These calculated values have been blurred a little, so none is exact

We ran approximate HSE06 on O_i in 4H-SiC (P63mc, No. 186) and found that its transition level below conduction band (+1/0) is 2.91 eV.

When the F_O–Nb_Hf complex in monoclinic HfO2 is calculated with approximate HSE06 (remark: some electrons of F_O–Nb_Hf(-3) may be the host's own), the transition level below conduction band (0/-3) is -0.03 eV.

We ran approximate HSE06 on P on In's site next to Se on P's site in zinc-blende InP (F-43m) and found that its transition level below conduction band (+2/+1) is 0.91 eV.

When the C_O–Mg_Al complex in sapphire (Al2O3) is calculated with approximate HSE06, the transition level below conduction band (+2/+1) is 5.34 eV.

When the N_O–Si_Hf complex in HfZrO4 (Pc, No. 7) (an ordered alloy) is calculated with approximate HSE06 (remark: N_O–Si_Hf(+7) may not be converged; N_O–Si_Hf(+5) has rearranged away from the named sites; N_O–Si_Hf(+5) may not be converged), the transition level below conduction band (+7/+5) is 4.51 eV.

We ran approximate HSE06 on Hf on Ge's site next to Y on Ge's site in α-quartz GeO2 (P3121) (remark: Hf_Ge–Y_Ge(0) is lower with its parts further apart; the host may rearrange around Hf_Ge–Y_Ge(+1); a lower state of Hf_Ge–Y_Ge(+1) may be missing) and found that its transition level below conduction band (+1/0) is 4.23 eV.

When the Ga_Ti–Nb_Ti complex in rutile TiO2 (P42/mnm, No. 136) is calculated with approximate HSE06 (remark: sensitive to the host's soft mode), the transition level below conduction band (0/-1) is 0.24 eV.

When the Ge_Zr–V_O complex in monoclinic ZrO2 (P21/c, No. 14) is calculated with approximate HSE06, the transition level below conduction band (+2/0) is 1.72 eV.

We ran approximate HSE06 on the Ag_Zn–N_O complex in ZnO and found that its transition level below conduction band (+3/+2) is 2.32 eV.

When the V_Hf–V_O complex in zircon-type HfSiO4 is calculated with approximate HSE06, the transition level below conduction band (0/-2) is 5.59 eV.

When the Mg_Si–Mg_Si complex in α-quartz SiO2 is calculated with approximate HSE06 (remark: Mg_Si–Mg_Si can rearrange into a lower defect), the transition level below conduction band (0/-1) is 4.81 eV.